rhombohedral KLaO2(0001) deposited on rhombohedral GeSb2Te4(0001); ML-r2SCAN+rVV10 with HSE06 band edges; valence offset (film less substrate) -0.24 eV
orthorhombic ZnGeN2(010) deposited on zinc-blende ZnTe(110); ML-r2SCAN+rVV10 with HSE06 band edges; valence offset (film less substrate) -1.42 eV